Estimates, from a fitted model

# ML-estimated energy gap [eV]; ML-estimated formation enthalpy [eV per atom]; ML-estimated thermal conductivity [W/(m K)]
Tl0.2H4Cu0.8C7N3O [P-1] = 2.3 0.06 2.49
MoH4C4O [P-1] = 2.8 -0.13 3.68
Mn0.02Ba0.98In2P2 = 0.70 -0.71 2.38
CsIn0.16W1.84O6 = 3.3 -2.26 1.72
Al0.64Ga1.36O3 = 5.6 -2.65 9.6
RbCd(InO2)3 = 2.8 -1.77 3.36
Gd0.94La0.06N [Fm-3m] = 1.3 -1.75 5.1
Sn0.94In0.06Bi2Te4 = 0.23 -0.26 0.70
AgCoSe2 = 0.42 -0.29 4.44
RbInTe2 = 1.9 -0.81 0.94
Al0.31In0.69CuS2 = 1.9 -0.73 2.40
Ag3HCN2O [P-421m] = 2.7 -0.03 0.93
Li3ScO3 = 6.0 -2.80 5.9
Al2Cd0.7Hg0.3S4 [I-4] = 3.5 -1.14 1.57
SeI [P-1] = 1.7 0.02 0.93
Tl2Hg9As3Br3O15 = 2.7 -0.90 0.80
Sm2CuMnO6 = 1.2 -2.72 2.40
Na2Ta4W4O19 = 1.9 -2.58 3.42
Cu2ZnSn0.87Ge0.13Se4 = 1.0 -0.48 3.23
Se0.15Te0.85 = 0.52 -0.04 1.29
As0.6Sb1.4Te2S = 0.59 -0.15 0.73
Ti0.3Sn0.7O2 = 3.5 -2.34 19.5
RbSb13Se11Te9 = 0.53 -0.24 0.66
SrCdSi2As4 = 1.5 -0.45 2.44